Estimates for ideal, clean interfaces

Calculations on tetragonal Ba₄As₂O (001) deposited on rhombohedral Ga₂O₃ (011̄2) with estimated r²SCAN+rVV10 yield a work of interfacial separation of 1.15 J/m^2.
With estimated r²SCAN+rVV10, we obtain for wolframite-type InNbO₄ (110) deposited on orthorhombic YAlO₃ (100) a work of interfacial separation of 2.24 J/m^2.
With estimated r²SCAN+rVV10, we obtain for P63/mmc Ti2AlN(0001) on I4/mcm Fe2B(001) a work of interfacial separation of 5.43 J/m^2.
With estimated r²SCAN+rVV10, we obtain for γ-Ni (111) deposited on cubic CoSi (111) a work of interfacial separation of 4.06 J/m^2.
With estimated r²SCAN+rVV10, we obtain for I41md NbAs(101) on P63/mmc Zr(10-10) a work of interfacial separation of 3.66 J/m^2.
Calculations on body-centered cubic Nb (110) deposited on cubic Cu₃VS₄ (110) with estimated r²SCAN+rVV10 (remark: this method failed a lab check: work of separation) yield a work of interfacial separation of 2.57 J/m^2.
With estimated r²SCAN+rVV10, we obtain for P42/n Zr3Ge(100) on P63/mmc Re(10-10) a work of interfacial separation of 4.35 J/m^2.
With estimated r²SCAN+rVV10, we obtain for B1 NdTe (100) deposited on face-centered cubic Pt (100) a work of interfacial separation of 3.1 J/m^2.